Crystal, Symmetry, Case, Method, Remark, (+/0) charge transition level above the VBM [eV]
Ca4MnO6, R-3c, Zn on Mn's site, ML-DFT-HSE06, further charges may be stable, 0.56
Al4SiO8, C2/m, native O interstitial, ML-r²SCAN with HSE06 band edges, further charges may be stable, 1.21
Ba2SrLa3Cl3O6, P3, La on Sr's site, ML-DFT-HSE06, further charges may be stable, 4.72
Ba3Nb2O2(PO4)4, P-1, H at an interstitial site, ML-r²SCAN with HSE06 band edges, further charges may be stable, 3.51
In6TeO12, R-3, Sn on In's site, ML-r²SCAN with HSE06 band edges, further charges may be stable, 2.86
Ca2Y2O5, P-1, O vacancy, ML-DFT-HSE06, further charges may be stable, 4.17
ordered Ga0.25Al0.75Sb, P-43m, antisite Sb on the Al sublattice, ML-DFT-HSE06, further charges may be stable, 0.93
HfMo2Se8, C2/c, interstitial Hf, ML-r²SCAN with HSE06 band edges, further charges may be stable, 1.07
Na2Re3S6, C2/c, native S interstitial, ML-r²SCAN with HSE06 band edges, further charges may be stable, 0.21
Ca(OH)2, C2/c, La-on-Ca substitution, ML-DFT-HSE06, further charges may be stable, 6.05
BaMgAsF, P4/nmm, Eu-on-Ba substitution, ML-r²SCAN with HSE06 band edges, further charges may be stable, 0.56
scheelite CaWO4, -, H at an interstitial site, ML-DFT-HSE06, further charges may be stable, 4.12
SrTeSe2, Pm, Br-on-Se substitution, ML-r²SCAN+rVV10 with HSE06 band edges, further charges may be stable, 0.93
HgZn2Se3, Cc, Cl-on-Se substitution, ML-r²SCAN+rVV10 with HSE06 band edges, further charges may be stable, 1.39
Cs2KLuAs2, Ibam, As vacancy, ML-r²SCAN with HSE06 band edges, further charges may be stable, 1.58
AgInO2, R-3m, S-on-O substitution, ML-DFT-HSE06, further charges may be stable, 0.04